Surrogate-model predictions for real and hypothetical materials (not first-principles results).

At the ML-r²SCAN level, ZrNbNi<sub>2</sub>As<sub>4</sub> (zirconium niobium nickel arsenide) (space group P4mm, #99) shows a plasma frequency of 3.49 eV.

According to ML-r2SCAN+rVV10 with HSE06 band edges, Nb<sub>4</sub>O<sub>5</sub>(101)/Ba<sub>2</sub>CaWO<sub>6</sub>(001) (remark: this method failed a lab check) has an electron barrier of 0.51 eV.

At the ML-r²SCAN level, Mn7ReAg2SnPd8 (space group P4/nmm) shows a bulk modulus of 136 GPa.

According to ML-r²SCAN, the Br impurity in HCP Co at T = 500 K has a free energy of segregation to grain boundaries of -1.13 eV.

At the ML-r²SCAN level, lead(IV) sulfide (PbS<sub>2</sub>) (space group Pbca, #61) shows a shear modulus of 13.1 GPa.

According to ML-r2SCAN+rVV10, a two-layer YSe<sub>3</sub> slab (remark: this method failed a lab check) has a work of separation of 0.372 J/m².

According to ML-HSE06 + spin-orbit coupling, the interface of Ge<sub>1−x</sub>Sn<sub>x</sub> (x = 0.0625) with Si<sub>1−x</sub>Ge<sub>x</sub> (x = 0.4375) on a (110) InP substrate (remark: this method failed a lab check) has an electron barrier from the first layer into the second of 0.06 eV.

At the ML-HSE06 level, LiMg<sub>2</sub>InTe<sub>4</sub> (lithium magnesium indium telluride) (space group I-4, #82) shows an estimated band gap of 2.58 eV.